Estimates, from a fitted model

For each compound: ML-estimated bulk modulus K [GPa]; ML-estimated formation enthalpy [eV atom⁻¹]; ML-estimated thermal conductivity λ [W/(cm K)]; ML-estimated Debye temperature [K]
Li9Sc3P8O29: 61 -2.88 0.0293 572
Cs6PrFe3Cl18: 16.8 -1.88 0.0076 163
YbNi3B: 161 -0.42 0.182 305
SiCu2O4 (No. 227): 146 -1.80 0.061 545
NbGaSe2: 56 -0.84 0.054 233
Ca2V3HO9 (P21/m): 81 -2.71 0.0208 476
LaRu1.7Fe0.3PCa: 92 -0.74 0.0246 253
Nd2Pt2In (P42/mnm): 92 -1.03 0.143 210
YSb2: 60 -0.86 0.110 237
RbCdMg2F7 (Fd-3m): 70 -3.32 0.0188 383
Zn0.34Be0.66Te: 58 -0.50 0.127 287
Eu5Te3: 32.7 -1.53 0.0144 163
Sc0.9Zr0.3F3.1: 73 -3.98 0.0317 420
Na0.4Rb1.6WO2F4: 25.8 -2.76 0.0084 213
OsPd4: 220 0.08 0.424 312
YPS (No. 129): 94 -1.76 0.0366 411